Crystal & Symmetry & Case & Method & Remark & Result \\
\hline
Sc$_{20}$SbH$_{6}$C$_{12}$ & P4 & (101) surface & ML-DFT-r2SCAN & - & work function 3.36 eV \\
Al$_{2}$CuNi$_{4}$Ir & P4/mmm & (110) surface & ML-RPBE & - & adsorption energy of C by RPBE 1.81 eV \\
Sr$_{2}$CrSnO$_{6}$ & P4/mmm & - & ML-r²SCAN+U & - & shear modulus 102 GPa \\
Sc3GeS2 & Immm & (010) surface & ML-DFT-r2SCAN & - & work function 3.25 eV \\
Tl2SrS2 & R-3m & (0001) surface & ML-DFT-r2SCAN & - & ionization energy 4.46 eV \\
CsRbK5GaAs2 & C2/m & - & ML-r²SCAN, from the Fermi surface & - & mean plasma frequency 1.64 eV \\
Ag$_{2}$In$_{2}$Se$_{3}$S & C2 & $\mathrm{Mg_{i}}$ & an ML model of the study of a defect (r²SCAN+rVV10, against HSE06's band edges) & further charges may be stable & defect's formation energy in mid-gap, under the growth that favours it 1.90 eV \\
Pt(111) on MgAl2O4(001) (spinel structure) & - & - & ML-r²SCAN+rVV10 with HSE06 band edges & - & electron barrier 4.16 eV \\
Mg3Zn5 & Cmmm & (111) surface & ML-DFT-r2SCAN & - & work function 3.89 eV \\
elemental antimony (Sb) & R-3m & dilute solid solution of aluminum & ML-r²SCAN+rVV10 & - & heat of solution from its element 0.34 eV \\
Mg5O4(O2) & I4/mmm & - & ML-DFT-r2SCAN & - & hole mass 2.26 m_e \\
Lu$_{6}$In$_{2}$O$_{11}$ & P1 & $\mathrm{V_{O}}$, in the growth that favours it most & ML-r²SCAN with HSE06 band edges & further charges may be stable & formation energy with Fermi level in mid gap 1.96 eV \\